The numbers that follow are not calculations or measurements: all are machine-learned estimates of what the specified method would give. Some random noise has been added.

For reference, the ML-estimated HSE06 pair binding energy (neutral charge states, negative if unbound) for Cl occupying one C site immediately neighbouring the O_i defect in SiC (F-43m) is 2.2 eV.
The ML-estimated HSE06 data give the binding energy (drop in energy from two distant neutral defects to one neutral pair) for the nearest-neighbour pair of one Si atom in place of a host O atom and a single C interstitial in SnO2 as 3.38 eV.
We report the ML-estimated HSE06 pair binding energy (energy of the isolated neutral defects minus that of the neutral pair) for Co at an interstitial site trapped at a vacancy on the O sublattice in rutile SnO2 as 0.8 eV.
For a pair of adjacent defects in SnO2 comprising an extra Ag atom between lattice sites and interstitial Mn, ML-estimated HSE06 gives the neutral-pair binding energy as 0.1 eV.
Result for the Be-on-Zn substitution and a vacancy left by a missing Zn atom in adjacent positions in the ZnSe lattice, ML-estimated HSE06 level, pair binding energy (neutral charge states, negative if unbound): 0.84 eV.
Entry for one O atom in an interstitial position and an extra B atom between lattice sites in adjacent positions in the zinc-blende InP lattice: ML-estimated HSE06 pair binding energy (neutral charge states, negative if unbound) = about 3.1 eV.
In ML-estimated HSE06, the pair binding energy associated with one vanadium atom in an interstitial position next to substitutional Cr on the Ge site in quartz-type GeO2 (remark: all defects neutral) is 4.4 eV.
With the ML-estimated HSE06 functional, the neutral-pair binding energy for one Te atom in place of a host N atom next to O occupying one N site in Si3N4 (P63/m) works out to 0.8 eV.
In ML-estimated HSE06, the pair binding strength (energy by which the neutral pair lies below its separate neutral constituents) associated with the nearest-neighbour pair of one Sb atom in place of a host C atom and a single H interstitial in 4H-SiC is 0.8 eV.
For one Cr atom in an interstitial position paired with F on the As sublattice at nearest-neighbour distance in BAs (remark: all defects neutral), the defect-pair binding energy at the ML-estimated HSE06 level of theory is about 2.18 eV.
Density functional theory with ML-estimated HSE06 puts the binding energy (energy released when two neutral defects form a neutral pair) for the nearest-neighbour configuration of Sb on the Ga sublattice and an extra Fe atom between lattice sites in GaN (P63mc) at 0.0 eV.
